Surrogate-model predictions for real and hypothetical materials.

Si/Hg0.5Zn0.5S0.875Se0.125 interface, strained to AlAs0.8125P0.1875 (001)
functional: ML-HSE06 + SOC
remark: this method failed a lab check
Ec(second layer) - Ec(first layer): -0.24 eV

a-Sn0.78Ge0.16Al0.06O1.97
functional: ML-r2SCAN+rVV10
remark: a learned potential made the glass
dens.: 6.10 g/cm³